Values estimated by a neural network for real and hypothetical materials (not calculations):

With an ML model of a dielectric-dependent hybrid+SOC, we obtain for the SrZrO3–BaGeO3 heterointerface on SrZr0.75Ti0.25O3(001) (remark: this method failed a lab check) a CBO (second layer − the first layer) of -3.50 eV. With an ML model of a dielectric-dependent hybrid+SOC, we obtain for the K0.5Na0.5NbO3–YScO3 heterointerface on PrScO3(001) (remark: this method failed a lab check) a CBO (second layer − the first layer) of 3.37 eV. Calculations on the β-Ga2O3–β-Al1.25Ga0.75O3 heterointerface on β-Al1.5In0.25Ga0.25O3(001) with an ML model of a dielectric-dependent hybrid+SOC (remark: this method failed a lab check) yield a CBO (second layer − the first layer) of 1.17 eV. With an ML model of a dielectric-dependent hybrid+SOC, we obtain for KTaO3/Ba0.5Sr0.5ZrO3 on Ba0.5Pb0.5Ti0.25Ge0.75O3(001) (remark: this method failed a lab check) a CBO (second layer − the first layer) of 1.60 eV. Calculations on the CaHf0.75Sn0.25O3–Sr0.5Pb0.5HfO3 heterointerface on Sr0.5Ca0.5Zr0.75Ti0.25O3(001) with an ML model of a dielectric-dependent hybrid+SOC (remark: this method failed a lab check) yield a CBO (second layer − the first layer) of -1.38 eV. Calculations on the β-Al0.5In0.5GaO3–β-Al1.5In0.5O3 heterointerface on β-Al0.75Ga1.25O3(−201) with an ML model of a dielectric-dependent hybrid+SOC (remark: this method failed a lab check) yield a CBO (second layer − the first layer) of 0.92 eV. With an ML model of a dielectric-dependent hybrid+SOC, we obtain for the LaAl0.75Y0.25O3–BiYO3 heterointerface on YLuO3(001) (remark: this method failed a lab check) a CBO (second layer − the first layer) of -1.56 eV. Calculations on the PbSn0.25Ti0.75O3–CaHfO3 heterointerface on AgTaO3(001) with an ML model of a dielectric-dependent hybrid+SOC (remark: this method failed a lab check) yield a CBO (second layer − the first layer) of 2.94 eV. With an ML model of a dielectric-dependent hybrid+SOC, we obtain for the La0.5Y0.5ScO3–LaAl0.5Lu0.5O3 heterointerface on NdGaO3(001) (remark: this method failed a lab check) a CBO (second layer − the first layer) of 0.33 eV. Calculations on the β-Al0.75In0.5Ga0.75O3–β-Al1.25Ga0.75O3 heterointerface on β-Ga2O3(001) with an ML model of a dielectric-dependent hybrid+SOC (remark: this method failed a lab check) yield a CBO (second layer − the first layer) of 1.03 eV. Calculations on the La0.5Bi0.5Al0.5Sc0.5O3–PbZr0.5Ti0.5O3 heterointerface on PrScO3(001) with an ML model of a dielectric-dependent hybrid+SOC (remark: this method failed a lab check) yield a CBO (second layer − the first layer) of -0.31 eV. Calculations on β-Al0.25Ga1.75O3/β-Al1.25In0.25Ga0.5O3 on β-Al0.5In0.5GaO3(−201) with an ML model of a dielectric-dependent hybrid+SOC (remark: this method failed a lab check) yield a CBO (second layer − the first layer) of 0.61 eV. With an ML model of a dielectric-dependent hybrid+SOC, we obtain for the CaHfO3–LaGaO3 heterointerface on NdGaO3(001) (remark: this method failed a lab check) a CBO (second layer − the first layer) of -0.64 eV. With an ML model of a dielectric-dependent hybrid+SOC, we obtain for β-Al0.75In0.5Ga0.75O3/β-AlGaO3 on β-Al0.75Ga1.25O3(001) (remark: this method failed a lab check) a CBO (second layer − the first layer) of 0.99 eV. With an ML model of a dielectric-dependent hybrid+SOC, we obtain for Y0.5Bi0.5ScO3/Ba0.5Ca0.5Zr0.25Hf0.75O3 on BaSnO3(001) (remark: this method failed a lab check) a CBO (second layer − the first layer) of 0.56 eV. With an ML model of a dielectric-dependent hybrid+SOC, we obtain for the β-AlGaO3–β-Al0.5In0.25Ga1.25O3 heterointerface on β-Al0.75Ga1.25O3(001) (remark: this method failed a lab check) a CBO (second layer − the first layer) of -0.80 eV.